Estimated by a model fitted to DFT

ML-estimated r²SCAN+rVV10 predicts that TaN(11-20) (P-62m) on top of tetragonal V8N(100) has a work of separation of 5.43 J m⁻².
ML-estimated r²SCAN+rVV10 gives rutile IrO2(110) on top of cubic ZrO2(111) (remark: this method failed a lab check: work of separation) a work of separation of 1.85 J m⁻².
ML-estimated r²SCAN+rVV10 gives tetragonal SrS2(100) on top of chalcopyrite AgAlTe2(103) a work of separation of 0.65 J m⁻².
ML-estimated r²SCAN+rVV10 predicts that hexagonal Zn(0001) on top of cubic LaSb(100) has a work of separation of 1.05 J m⁻².